Surrogate-model predictions

With surrogate r²SCAN+rVV10, we obtain for Fd-3m SrPd2(110) on Fm-3m TiC(100) an interfacial work of separation of 2.21 J m⁻².
Calculations on Ru$_{4}$Si$_{3}$(001) (Pnma)/Pd$_{3}$Sn(100) (Pm-3m) with surrogate r²SCAN+rVV10 yield an interfacial work of separation of 3.7 J m⁻².
With surrogate r²SCAN+rVV10, we obtain for Os(0001) on LaInO3(001) (orthorhombic perovskite structure) (remark: this method failed a lab check: a work of adhesion's change between two substrates) an interfacial work of separation of 2.1 J m⁻².
Calculations on Nb$_{5}$Ge$_{3}$(110) (I4/mcm)/RbIO$_{3}$(11-20) (R3m) with surrogate r²SCAN+rVV10 (remark: this method failed a lab check: work of separation) yield an interfacial work of separation of 3.27 J m⁻².